Estimated by a model fitted to DFT

Compound  Functional  Remark  W$_{sep}$ [J/m^2]
Pm-3m TmIn3(110) on C2/m BiS2(110)  ML-predicted r2SCAN+rVV10  this method failed a lab check: work of separation  1.65
orthorhombic Ca$_{3}$VN$_{3}$(010) with a layered lithium niobite (0001) overlayer  ML-predicted r2SCAN+rVV10  -  1.48
half-Heusler TaRuSb(110) with a cubic indium phosphide (110) overlayer  ML-predicted r2SCAN+rVV10  -  2.33
tetragonal barium molybdate (001) with a cubic TiRu(100) overlayer  ML-predicted r2SCAN+rVV10  this method failed a lab check: work of separation  2.34
face-centered cubic silver(110) with an antifluorite diiridium phosphide (111) overlayer  ML-predicted r2SCAN+rVV10  -  2.33
P-3m1 HfTe2(0001) on R-3m LiCoO2(10-14)  ML-predicted r2SCAN+rVV10  this method failed a lab check: work of separation  0.43
Pnma Cr3C(010) on P42/mnm IrO2(100)  ML-predicted r2SCAN+rVV10  -  6.07
Cmcm CaTi2O4(001) on P-1 Mg2V2O7(001)  ML-predicted r2SCAN+rVV10  this method failed a lab check: work of separation  2